Surrogate-model predictions

ML-predicted r2SCAN+rVV10 gives P63/mmc Hf(10-10) on P42/mnm SnO2(110) (remark: this method failed a lab check: work of separation) a work of separation of 3.7 J/m².
ML-predicted r2SCAN+rVV10 gives Li(111) [Im3̄m]/MoP(101̄0) [P6̄m2] a work of separation of 2.5 J/m².